Machine-learning estimates for real and hypothetical materials.

The (011) surface of CuPdP2O7 (Cc) was studied in ML-DFT (r2SCAN), where its surface energy equals 0.8 J/m2.
Within ML-r²SCAN+rVV10, Bi1 Br2 Cl1 Nb1 (110) (C2/m) is found to have a surface energy of 0.2 J/m2.
Within ML-DFT (r2SCAN), a-TiO$_{2}$-HfO$_{2}$ (molar ratio 68:32) (remark: a learned potential made the glass) is found to have a static dielectric constant of 26.
Within ML-hybrid DFT (HSE06), an oxygen interstitial in C1 O5 Zn3 (P2$_{1}$) (remark: further charges may be stable) is found to have a transition level above valence band (+1/0) of 0.6 eV.
Within ML-DFT (r2SCAN), Pd2 Y3 Zn7 (0001) (R$\bar{3}$m) is found to have a work function of 3.2 eV.
Within ML-r²SCAN+rVV10, Ag6 Ce2 Gd2 Np1 Se12 U1 (Cc) is found to have a hole mass of 7 m_e.
InAs0.625P0.375/Al0.8125Ga0.1875As on In0.25Ga0.75As(001) was studied in ML-HSE06 with spin–orbit coupling (remark: this method failed a lab check), where its electron barrier from the first layer into the second equals 0.7 eV.
B1 N4 Sr1 Ti4 (0001) (R$\bar{3}$m) was studied in ML-RPBE, where its adsorption energy of H by RPBE equals -0.6 eV.
SrTiO3/Ba0.5Ca0.5TiO3 on NdGaO3(001) was studied in an ML model of a dielectric-dependent hybrid with spin–orbit coupling (remark: this method failed a lab check), where its hole barrier from the first layer into the second equals 0.0 eV.
Al1 Ga2 Ni2 (I$\bar{4}$m2) was studied in ML-DFT (r2SCAN), where its plasma frequency equals 5.9 eV.
Ge15 H13 N3 O4 (P2$_{1}$) was studied in ML-r²SCAN+rVV10, where its mean electron mass equals 1.2 m_e.
Within ML-DFT (r2SCAN), a-B$_{2}$O$_{3}$–SrO–HfO$_{2}$–ZrO$_{2}$ (29.9 mol% B$_{2}$O$_{3}$, 33.8 mol% SrO, 28.6 mol% HfO$_{2}$, 7.8 mol% ZrO$_{2}$) (remark: a learned potential made the glass) is found to have a static dielectric constant of 10.
Within an ML model of the study of a defect (r²SCAN, against HSE06's band edges), interstitial Cl in Sr2TiO4 (I4/mmm) (remark: further charges may be stable) is found to have a defect's formation energy in mid-gap, under the growth that favours it of 4.2 eV.
Within ML-r²SCAN+rVV10, In5 P2 Te2 (Cmce) is found to have a bulk modulus of 44 GPa.
Within ML-HSE06 with spin–orbit coupling, the In$_{0.3125}$Ga$_{0.6875}$As$_{0.8125}$Sb$_{0.1875}$–Al$_{0.125}$Ga$_{0.875}$Sb heterointerface, coherently strained to (001)-oriented GaSb (remark: this method failed a lab check) is found to have a hole barrier from the first layer into the second of -0.2 eV.
Be2NiMnAl2O8 (P21/m) was studied in ML-r²SCAN+U and HSE06, where its static permittivity equals 10.
In0.6875Ga0.3125As/Al0.125Ga0.875As0.25P0.75 on AlP(001) was studied in ML-HSE06 with spin–orbit coupling (remark: this method failed a lab check), where its electron barrier from the first layer into the second equals 0.7 eV.
ordered Cd$_{0.5}$Zn$_{0.5}$Cl$_{2}$ (100) (I4$_{1}$cd) was studied in ML-r²SCAN+rVV10, where its surface energy equals 0.3 J/m2.
Within ML-r²SCAN with HSE06 band edges, ReSi on H-terminated diamond(001) (remark: this method failed a lab check) is found to have an electron barrier of 4.9 eV.
The (100) surface of K2Er2B2SeO10 (P21/c) was studied in ML-DFT (r2SCAN) (remark: 4f levels left out), where its ionization energy equals 5.0 eV.
Ba2 Ga3 Mn1 Pt4 (001) (P$\bar{4}$m2) was studied in ML-DFT (r2SCAN), where its work function equals 1.9 eV.
Cu1 La3 S7 Si1 (10$\bar{1}$0) (P6$_{3}$) (from the bulk band edges) was studied in ML-DFT (r2SCAN), where its ionization energy equals 5.5 eV.
Within ML-r²SCAN+rVV10 with HSE06 band edges, 1L-ZrSe$_{3}$ in contact with Sb (0001) (remark: this method failed a lab check) is found to have an electron barrier of 0.4 eV.
Within ML-r²SCAN+rVV10, an isolated Nb solute atom in Hg (C2/m) is found to have a heat of solution from its element of 1.5 eV.